Surrogate-model predictions

When Pm-3m NbIr3(100) on I4/mmm KAgO(110) is calculated with ML-predicted r2SCAN+rVV10 (remark: this method failed a lab check: work of separation), the work per unit area to separate the interface into two free surfaces is 1.16 J/m2.

We ran ML-predicted r2SCAN+rVV10 on cubic SnF₃(100) with a trigonal Mg₃Sb₂(101̄1) overlayer and found that its work per unit area to separate the interface into two free surfaces is 0.58 J/m2.

When hexagonal MoTe₂(0001) with a cubic TbHg(111) overlayer is calculated with ML-predicted r2SCAN+rVV10 (remark: this method failed a lab check: work of separation), the work per unit area to separate the interface into two free surfaces is 1.28 J/m2.

When Fm-3m La(111) on R-3m Ba3V2O8(0001) is calculated with ML-predicted r2SCAN+rVV10 (remark: this method failed a lab check: work of separation), the work per unit area to separate the interface into two free surfaces is 0.71 J/m2.

When tetragonal AlInAs₂(100) [zincblende (110)] with a tetragonal Hf₃Si₂(110) overlayer is calculated with ML-predicted r2SCAN+rVV10 (remark: this method failed a lab check: work of separation), the work per unit area to separate the interface into two free surfaces is 2.59 J/m2.

We ran ML-predicted r2SCAN+rVV10 on TiAl(101) on a Ga₂O₃(112̄0) (corundum type) substrate (remark: this method failed a lab check: a work of adhesion's change between two substrates) and found that its reversible work per unit area to separate the interface into two free surfaces is 2.62 J/m2.

We ran ML-predicted r2SCAN+rVV10 on Pm-3m TmTl(111) on I4/mmm Ca4P2O(101) (remark: this method failed a lab check: work of separation) and found that its work per unit area to separate the interface into two free surfaces is 1.35 J/m2.

When P63/mmc PtSb(10-11) on I41/amd MoB(001) is calculated with ML-predicted r2SCAN+rVV10, the work per unit area to separate the interface into two free surfaces is 2.67 J/m2.